# Estimates from a network trained on simulations for known or invented materials (not calculations)

| Compound | Symmetry | System | Theory | Remark | Result |
|---|---|---|---|---|---|
| ScAgCs$_2$Cl$_6$ | Cmce | - | ML-r2SCAN+rVV10 | - | conduction-band effective mass 3.6 m_e |
| In$_2$Mn$_4$N | I4$_1$/amd | (In_Mn + Mn_In) defect complex, charge: 0 | ML-r2SCAN meta-GGA | - | energy required to interchange two atoms on nearby lattice sites 1.35 eV |
| glassy Nb$_{16}$Te$_7$Se$_{77}$ | - | - | ML-r2SCAN+rVV10 | a learned potential made the glass | formation energy -0.24 eV atom⁻¹ |
| layered lithium niobite | - | O-site C (CO) | ML-r2SCAN with HSE06 band edges | further charges may be stable | transition level ε(0/-1) measured from the VBM 0.59 eV |
| Ga$_4$SbAs$_2$P | Pmn2$_1$ | As-on-Sb antisite defect (AsSb), in the growth that favours it most | ML-r2SCAN+rVV10 with HSE06 band edges | further charges may be stable | E$_{form}$ (E$_F$ at midgap) -0.12 eV |
| Th$_2$SiH$_2$S | P-3m1 | H-site In (InH) | ML-DD-RSH-CAM | further charges may be stable | transition level ε(+1/0) measured from the VBM 0.39 eV |
| manganese(II) nitride | I4/mmm | - | ML-HSE06 hybrid DFT | - | predicted band gap E$_g$ 0.00 eV |
| Mg2ZnS3 | Cc | - | ML-HSE06 hybrid DFT | - | predicted band gap E$_g$ 4.12 eV |
| ScNi$_2$(100) (Fd-3m) contact on RbNdSe$_2$(0001) (R-3m) | - | - | ML-r2SCAN+rVV10 with HSE06 band edges | this method failed a lab check; 4f levels left out | n-type Schottky barrier height 2.00 eV |
| Pnma YCuS2(100) on P63/mmc AgCoO2(0001) | - | - | ML-r2SCAN+rVV10 | this method failed a lab check | work of separation (WoS) 1.29 J m⁻² |
| HfAg$_3$F$_7$ (010) surface | Cm | from the bulk band edges | ML-HSE06 hybrid DFT | - | ionization potential 7.78 eV |
| K$_2$SiF$_6$(110) (Fm-3m) covered by ScPt$_3$(100) (Pm-3m) | - | - | ML-r2SCAN+rVV10 | this method failed a lab check | work of separation (WoS) 0.47 J m⁻² |
| CaCd$_2$Sb$_2$(0001) (P-3m1) covered by MgNb$_2$O$_6$(100) (Pbcn) | - | - | ML-r2SCAN+rVV10 | this method failed a lab check | work of separation (WoS) 1.11 J m⁻² |
| glassy In$_{34}$S$_{66}$ | - | - | ML-r2SCAN+rVV10 | a learned potential made the glass | material density 4.17 g/cm^3 |
| Nb$_5$Ti$_{12}$N$_8$ | R-3m | - | ML-r2SCAN meta-GGA | - | ΔH$_f$ -1.30 eV atom⁻¹ |
| WHf$_2$N$_4$ | Cmmm | - | ML-r2SCAN meta-GGA | - | predicted band gap E$_g$ 0.00 eV |
| NaLi2InI6O18 | P-1 | - | ML-r2SCAN meta-GGA | - | low-frequency dielectric constant 11.5 |
| GaCsGe28As4 | F-43m, No. 216 | temperature: 300 | ML-r2SCAN meta-GGA | - | average lattice thermal conductivity κ$_L$ at 300 K without isotope scattering (Boltzmann transport equation, r2SCAN) 7.0 W m⁻¹ K⁻¹ |
| Ru$_3$Pt$_6$Sb | P2$_1$/m | - | ML-r2SCAN meta-GGA | - | plasma energy ħω_p 2.85 eV |
| amorphous Se94B6 oxynitride with 25% N | - | - | ML-r2SCAN+rVV10 | a learned potential made the glass | formation energy -0.88 eV atom⁻¹ |
| TiCuTeO$_6$ | R3m | - | ML-r2SCAN meta-GGA | - | hole effective mass 4.8 m_e |
| glassy Ti$_{74}$N$_{26}$ | - | - | ML-r2SCAN meta-GGA | a learned potential made the glass | formation energy -0.86 eV atom⁻¹ |
| IrCa$_6$O$_{12}$ | R-3 | neutral O vacancy (VO), O-rich | ML-r2SCAN meta-GGA | - | E$_f$ 0.66 eV |
| lutetium titanate | Fd-3m | - | ML-HSE06 hybrid DFT | - | electronic dielectric constant 4.97 |